ML estimates for known or invented materials (not calculations).

ML-r²SCAN gives the IrFe14Al(01-1) surface (space group P1, triclinic) an E_surf of 2.46 J m⁻².